a-Ni-Zr-Ti (22 at.% Zr and 11 at.% Ti, balance Ni) was studied in ML-r2SCAN (remark: a learned potential made the glass), where its E_form equals -0.31 eV per atom. Within ML-r2SCAN+rVV10, non-crystalline silicon tin aluminum oxide (Si0.53Sn0.3Al0.17O1.915) (remark: a learned potential made the glass) is found to have an E_form of -2.56 eV per atom. non-crystalline SiAlON (34.1 at.% Si, 7 at.% Al, 19.4 at.% O and 39.5 at.% N) was studied in ML-r2SCAN+rVV10 (remark: a learned potential made the glass), where its E_form equals -1.66 eV per atom. Within ML-r2SCAN+rVV10, non-crystalline Bi-Ba-O (cation ratio Bi:Ba = 92:8) (remark: a learned potential made the glass) is found to have an E_form of -1.37 eV per atom.